Predictions of a model fitted to DFT for possibly hypothetical materials:

Q: What does ML-r2SCAN+rVV10 give for C10H10CuN6O6 [P-1] (remark: without LO-TO splitting)?
A: The top zone-centre optical mode is 3428 cm-1.

Task: estimate the ML-DFT-r2SCAN result for Yb₈Br₇ClF₈ [No. 129] (remark: without LO-TO splitting).
Answer: top zone-centre optical mode 351 cm-1

Q: What does ML-DFT-r2SCAN give for BaNiC₂ [No. 38] (remark: without LO-TO splitting)?
A: The top zone-centre optical mode is 1524 cm-1.

Task: estimate the ML-DFT-r2SCAN result for Rb2Pd(IO3)6 [R-3] (remark: without LO-TO splitting).
Answer: top zone-centre optical mode 817 cm-1

Task: estimate the ML-r2SCAN+rVV10 result for CaZnF₄ [No. 88] (remark: without LO-TO splitting).
Answer: top zone-centre optical mode 479 cm-1

Task: estimate the ML-DFT-r2SCAN result for Sc₄Ag₂O [No. 139] (remark: without LO-TO splitting).
Answer: top zone-centre optical mode 412 cm-1

Q: What does ML-DFT-r2SCAN give for B₃Co₅O₁₂ [No. 217] (remark: without LO-TO splitting)?
A: The top zone-centre optical mode is 1181 cm-1.

Task: estimate the ML-r2SCAN+U result for ZrTa₂O₇ [No. 4] (remark: without LO-TO splitting).
Answer: top zone-centre optical mode 937 cm-1

Q: What does ML-r2SCAN+rVV10 give for As₂PbSe₂S₂ [No. 12] (remark: without LO-TO splitting)?
A: The top zone-centre optical mode is 346 cm-1.

Q: What does ML-r2SCAN+rVV10 give for RbBi2 [Fd-3m] (remark: without LO-TO splitting)?
A: The top zone-centre optical mode is 106 cm-1.

Task: estimate the ML-r2SCAN+U result for K₇NaSb₈Te₁₆ [No. 15] (remark: without LO-TO splitting).
Answer: top zone-centre optical mode 184 cm-1

Task: estimate the ML-DFT-r2SCAN result for BaSrAg₂As₂O₈ [No. 63] (remark: without LO-TO splitting).
Answer: top zone-centre optical mode 860 cm-1

Q: What does ML-DFT-r2SCAN give for BaPtAu₂O₄ [No. 10] (remark: without LO-TO splitting)?
A: The top zone-centre optical mode is 649 cm-1.

Task: estimate the ML-DFT-r2SCAN result for NiIn₂O₅ [No. 148] (remark: without LO-TO splitting).
Answer: top zone-centre optical mode 685 cm-1

Task: estimate the ML-DFT-r2SCAN result for Pb₆InTe₈ [No. 79] (remark: without LO-TO splitting).
Answer: top zone-centre optical mode 135 cm-1

Task: estimate the ML-r2SCAN+rVV10 result for LuCuSeS [No. 156] (remark: without LO-TO splitting).
Answer: top zone-centre optical mode 311 cm-1